Ca₆OSe₃S₂ in C2/m, No. 12 / ML-HSE / estimated band-gap energy 3.16 eV